Estimates for ideal, clean interfaces

Pnma SrY2O4(001) on Fm-3m SrF2(111)
functional: surrogate r²SCAN+rVV10
work of separation: 0.9 J/m²

Pmmn Cu3Al(001) on R-3m GeSb2Te4(0001)
functional: surrogate r²SCAN+rVV10
remark: this method failed a lab check: work of separation
work of separation: 0.9 J/m²

Ba(110) on B-terminated aluminium diboride-structured ScB₂(0001)
functional: surrogate r²SCAN+rVV10
remark: this method has passed no lab check, and failed one on pairs that react
work of separation: 3.1 J/m²

RbLuSe₂(0001)/AgGaSe₂(101)
functional: surrogate r²SCAN+rVV10
work of separation: 0.3 J/m²

HoS(100)/TmMg(100)
functional: surrogate r²SCAN+rVV10
work of separation: 1.9 J/m²

MgAu(110)/HfRu(100)
functional: surrogate r²SCAN+rVV10
work of separation: 3 J/m²

Ti(0001) on HfSiO4(100) (zircon structure)
functional: surrogate r²SCAN+rVV10
remark: this method failed a lab check: a work of adhesion's change between two substrates
work of separation: 1.9 J/m²

Pm-3n Mo3Ge(100) on P213 FeSi(100)
functional: surrogate r²SCAN+rVV10
remark: this method failed a lab check: work of separation
work of separation: 4.2 J/m²

RuSe₂(100)/Ba₃MgNb₂O₉(101̄2)
functional: surrogate r²SCAN+rVV10
work of separation: 0.8 J/m²

SnO₂(101)/SiS₂(100)
functional: surrogate r²SCAN+rVV10
work of separation: 0.3 J/m²

ZnPtF₆(011̄2)/CaTiO₃(100)
functional: surrogate r²SCAN+rVV10
work of separation: 1.2 J/m²

TaN(112̄0) [P6̄m2]/Ra(100)
functional: surrogate r²SCAN+rVV10
work of separation: 1.6 J/m²

ScS(100)/YScO₃(100)
functional: surrogate r²SCAN+rVV10
remark: this method failed a lab check: work of separation
work of separation: 1 J/m²

Ti₂GaN(0001)/SrPd₅(0001)
functional: surrogate r²SCAN+rVV10
work of separation: 5.4 J/m²

ZrS(001)/BaAg₅(101̄0)
functional: surrogate r²SCAN+rVV10
work of separation: 0.9 J/m²

FeRh(100)/NbP(001)
functional: surrogate r²SCAN+rVV10
work of separation: 4.5 J/m²